Neural-network predictions (not simulated directly).

ML-r²SCAN+rVV10 shifted to the HSE06 gap run on MgLaS2F in P4/nmm finished: birefringence at a wavelength of 589 nm = 0.14
ML-r²SCAN+U+rVV10 shifted to the HSE06 gap run on ZrTeO4 in Imma finished: birefringence at a wavelength of 589 nm = 0.19
ML-r2SCAN run on Pt2ZnAl in P4/mmm finished: crystallographic density Dx = 14 g/cm³
ML-r²SCAN+rVV10 run on Y6Lu3FePt2C15 in Pm finished: magnetic moment = 0.00 μB per atom